LaSnVO6 (P312) | ML-HSE | electronic dielectric constant 4.58
Fr6LuV4GaO16 (P2) | ML-r²SCAN | electronic dielectric constant 3.18